Estimates for ideal, clean interfaces

## niobium(110)/Ta-ended Ta2AlC(0001) interface
surrogate r²SCAN+rVV10 results
remark: this method has passed no lab check, and failed one on pairs that react
work of separation: 5.3 J/m2

## NbIr(110)/ZrNi3(10-10) interface
surrogate r²SCAN+rVV10 results
work of separation: 4.79 J/m2

## Nb6C5(11-1)/tetragonal hafnium oxide (101) interface
surrogate r²SCAN+rVV10 results
remark: this method failed a lab check: work of separation
work of separation: 2.02 J/m2

## tin disulfide (0001)/aluminum nitride (0001)A interface
surrogate r²SCAN+rVV10 results
work of separation: 1 J/m2

## dinickel boride (211)/niobium phosphide (001) interface
surrogate r²SCAN+rVV10 results
work of separation: 4.68 J/m2

## R-3m B(10-11) on Cmcm CsCuO(110)
surrogate r²SCAN+rVV10 results
work of separation: 0.54 J/m2

## tin telluride (100)/Cu2CdGeTe4(001) interface
surrogate r²SCAN+rVV10 results
work of separation: 0.53 J/m2

## Pm-3m ThRh3(110) on Pnma SrSnO3(010)
surrogate r²SCAN+rVV10 results
remark: this method failed a lab check: work of separation
work of separation: 2.8 J/m2

## hafnium(0001)/dititanium nitride (111) interface
surrogate r²SCAN+rVV10 results
remark: this method has passed no lab check, and failed one on pairs that react
work of separation: 3.63 J/m2

## Im-3m V(100) on Ccce AuSn4(110)
surrogate r²SCAN+rVV10 results
work of separation: 3.13 J/m2

## La2Pd2O5(100)/strontium molybdate (101) interface
surrogate r²SCAN+rVV10 results
work of separation: 1.25 J/m2

## titanium aluminide (101)/osmium dioxide (110) interface
surrogate r²SCAN+rVV10 results
remark: this method has passed no lab check, and failed one on pairs that react
work of separation: 4.18 J/m2

## barium fluoride (111)/thorium diselenide (001) interface
surrogate r²SCAN+rVV10 results
work of separation: 1.07 J/m2

## Nb3B2(100)/technetium(10-10) interface
surrogate r²SCAN+rVV10 results
work of separation: 5.29 J/m2

## SrGd2O4(001)/potassium hexachlorostannate (110) interface
surrogate r²SCAN+rVV10 results
work of separation: 0.61 J/m2

## bismuth(0001)/sodium oxide (111) interface
surrogate r²SCAN+rVV10 results
remark: this method failed a lab check: a work of adhesion's change between two substrates
work of separation: 0.32 J/m2

## strontium tungstate (001)/Ba4As2O(001) interface
surrogate r²SCAN+rVV10 results
work of separation: 0.69 J/m2

## niobium-germanium(110)/germanium monosulfide (001) interface
surrogate r²SCAN+rVV10 results
remark: this method failed a lab check: work of separation
work of separation: 3.63 J/m2

## tantalum nitride (11-20) [P-62m]/lithium(110) interface
surrogate r²SCAN+rVV10 results
work of separation: 2.7 J/m2

## Rh(001) on GaPO4(01−12) (berlinite structure)
surrogate r²SCAN+rVV10 results
remark: this method failed a lab check: a work of adhesion's change between two substrates
work of separation: 1.15 J/m2

## zirconium silicon sulfide (001)/strontium fluoride (111) interface
surrogate r²SCAN+rVV10 results
remark: this method failed a lab check: work of separation
work of separation: 0.39 J/m2

## lead(111)/strontium fluoride (111) interface
surrogate r²SCAN+rVV10 results
remark: this method failed a lab check: a work of adhesion's change between two substrates
work of separation: 0.25 J/m2

## R-3m RbTbS2(10-14) on I4/mmm Sm2O2Te(103)
surrogate r²SCAN+rVV10 results
work of separation: 0.87 J/m2

## CaIn2P2(0001)/boron arsenide (111)B interface
surrogate r²SCAN+rVV10 results
work of separation: 1.85 J/m2